# Output of a DFT surrogate for possibly hypothetical materials

ML-r²SCAN run on ordered Hf0.125Ti0.875 in C2/m, (11-2) face finished: work function = 4.16 eV
ML-r²SCAN run on Ir4Y3P4 in Immm, (110) face finished: work function = 3.60 eV